Estimated by a model fitted to DFT

estimated r2SCAN+rVV10 gives R-3m PdCoO2(0001) on Fd-3m Si(111) (remark: this method failed a lab check: work of separation) a work of separation W_sep of 4.61 J/m^2.
estimated r2SCAN+rVV10 predicts that the fcc platinum(110)/tetragonal BST50(100) [perovskite (110)] interface (remark: this method failed a lab check: work of separation) has a work of separation W_sep of 1.71 J/m^2.
estimated r2SCAN+rVV10 predicts that the cubic niobium-germanium(100)/D022 NbGa3(112) interface has a work of separation W_sep of 3.53 J/m^2.
estimated r2SCAN+rVV10 predicts that a silver(111)/sodium tantalate (001) stack (remark: this method failed a lab check: a work of adhesion's change between two substrates) has a work of separation W_sep of 0.63 J/m^2.
estimated r2SCAN+rVV10 predicts that the fcc copper(111)/α-BiTaO4(110) interface (remark: this method failed a lab check: work of separation) has a work of separation W_sep of 1.21 J/m^2.
estimated r2SCAN+rVV10 gives the rhombohedral Ba2NF(10-14)/cubic rubidium germanium iodide (110) interface a work of separation W_sep of 0.36 J/m^2.
estimated r2SCAN+rVV10 predicts that P-3m1 Co2AlSi2(0001) on Pnma HfSi(001) has a work of separation W_sep of 3.61 J/m^2.
estimated r2SCAN+rVV10 gives the tetragonal copper dialuminide (211)/rhombohedral B13C2(0001) interface a work of separation W_sep of 3.29 J/m^2.
estimated r2SCAN+rVV10 gives the monoclinic strontium pyroborate (001)/orthorhombic LiC(101) interface a work of separation W_sep of 0.89 J/m^2.
estimated r2SCAN+rVV10 predicts that P-6m2 MoP(10-10) on Pm-3m NbRh3(100) has a work of separation W_sep of 4.36 J/m^2.
estimated r2SCAN+rVV10 gives the cubic SrHg(100)/cubic lithium sulfide (110) interface (remark: this method failed a lab check: work of separation) a work of separation W_sep of 0.83 J/m^2.
estimated r2SCAN+rVV10 gives the C15 NdPt2(100)/anti-PbCl2-type cesium sulfide (100) interface (remark: this method failed a lab check: work of separation) a work of separation W_sep of 0.94 J/m^2.